# Properties predicted by machine learning for materials that may not exist

Crystal  Space group  Method  Coefficient of direct absorption for 589 nm light [per μm]
monoclinic Ir$_{2}$ZrF$_{6}$  C2/m  ML-r2SCAN+rVV10 shifted to the HSE06 gap  0.6
orthorhombic LuInO$_{3}$  Pnma  ML-r2SCAN shifted to the HSE06 gap  0.0
monoclinic BiInSeS$_{2}$  P2$_{1}$/m  ML-r2SCAN shifted to the HSE06 gap + spin-orbit coupling  12.9
triclinic C$_{22}$H$_{24}$CdCl$_{2}$Br$_{8}$O$_{2}$S$_{2}$  P$\bar{1}$  ML-r2SCAN+rVV10 shifted to the HSE06 gap  0.0
triclinic MgNi$_{10}$Ge$_{2}$O$_{20}$  P$\bar{1}$  ML-r2SCAN+U shifted to the HSE06 gap  1.4
orthorhombic RbLiBrCl  Cmcm  ML-r2SCAN+rVV10 shifted to the HSE06 gap  0.0
monoclinic gallium orthoniobate (GaNbO$_{4}$)  C2/m  ML-r2SCAN shifted to the HSE06 gap  0.0
tetragonal BaGa$_{2}$Te$_{4}$  I422  ML-r2SCAN+rVV10 shifted to the HSE06 gap  0.4
monoclinic Na$_{3}$Ce$_{2}$PuBr$_{6}$  C2/m  ML-r2SCAN shifted to the HSE06 gap  4.3
ZnPoF6  R-3  ML-r2SCAN shifted to the HSE06 gap  0.0
orthorhombic Ba$_{3}$Zr$_{3}$V$_{4}$O$_{19}$  Imma  ML-r2SCAN shifted to the HSE06 gap  0.0
monoclinic C$_{8}$K$_{10}$N$_{8}$O$_{4}$Zn$_{2}$  C2/c  ML-r2SCAN+rVV10 shifted to the HSE06 gap  0.0